# Neural-network predictions for materials that may not exist (not simulated directly)

CaAl3(NO2)F12 [R-3m] by ML-r²SCAN+SOC → r²SCAN energy gap with spin-orbit interaction 3.78 eV
RbAsP2S6 [P21] by ML-r²SCAN+SOC → r²SCAN energy gap with spin-orbit interaction 2.48 eV
BaSrGaGeN [P21/m] by ML-r²SCAN+SOC → r²SCAN energy gap with spin-orbit interaction 0.17 eV
CeNbN3 [P21/m] by ML-r²SCAN+SOC → r²SCAN energy gap with spin-orbit interaction 1.20 eV
LiReO4 [I41/a] by ML-r²SCAN+SOC → r²SCAN energy gap with spin-orbit interaction 4.15 eV
Ca2H2Se2BrCl [C2/m] by ML-r²SCAN+SOC → r²SCAN energy gap with spin-orbit interaction 3.56 eV
Te15Mo10Se8S6 [P-6m2] by ML-r²SCAN+SOC → r²SCAN energy gap with spin-orbit interaction 0.33 eV
FrNa2PtAuCl3F6 [P21/m] by ML-r²SCAN+SOC → r²SCAN energy gap with spin-orbit interaction 1.13 eV
BaSr6Al2Te5Se5 [P1] by ML-r²SCAN+SOC → r²SCAN energy gap with spin-orbit interaction 2.33 eV
Sr3Sn2SiO9 [P-3m1] by ML-r²SCAN+SOC → r²SCAN energy gap with spin-orbit interaction 2.41 eV
C2H6O6Ba [P212121] by ML-r²SCAN+SOC → r²SCAN energy gap with spin-orbit interaction 5.56 eV
AuAs4S3Br [Cmce] by ML-r²SCAN+SOC → r²SCAN energy gap with spin-orbit interaction 1.52 eV
H26C26IN4ClF4 [P1] by ML-r²SCAN+SOC → r²SCAN energy gap with spin-orbit interaction 3.19 eV
YVO4 [P2/c] by ML-r²SCAN+SOC → r²SCAN energy gap with spin-orbit interaction 2.56 eV
Cs2MgP2S6 [P21/c] by ML-r²SCAN+SOC → r²SCAN energy gap with spin-orbit interaction 3.39 eV
ordered Mg0.5Cd0.5Se [P3m1] by ML-r²SCAN+SOC → r²SCAN energy gap with spin-orbit interaction 1.77 eV